Estimates from a network trained on simulations for possibly hypothetical materials (not first-principles results).

We ran ML-r2SCAN+rVV10 on tetragonal ScO(OH) [I4/m] and found that its hole effective mass is 2.45 m0. We ran ML-r2SCAN+rVV10 on Fr6I5Br [C2/m] and found that its electron band mass is 0.33 m0. We ran ML-r2SCAN+rVV10 on Pd2Si(10−11) with a RuAl(110) overlayer (remark: this method failed a lab check) and found that its work of interfacial separation per unit area is 3.18 J m-2. When Hg/Mg site exchange in monoclinic HgMg2Se3 [Cc] (charge: 0) is calculated with ML-r2SCAN+rVV10, the defect formation energy E_form of a closely spaced antisite pair is 0.04 eV. When amorphous P83B9Si8 is calculated with ML-r²SCAN (remark: a learned potential made the glass), the mass density is 3.07 g/cm³. When B-Mg-O-N glass (cation ratio B:Mg = 71:29, N/(N+O) = 0.11) is calculated with ML-r2SCAN+rVV10 (remark: a learned potential made the glass), the formation energy E_f is -2.45 eV/atom. We ran ML-r2SCAN+rVV10 on triclinic ZnGa2HfS6 [P1] and found that its formation energy per atom is -1.11 eV/atom. When AlSiYOx glass (Al:Si:Y = 56:38:6) is calculated with ML-HSE (remark: a learned potential made the glass), the estimated electronic band gap taking tail states into account is 5.60 eV.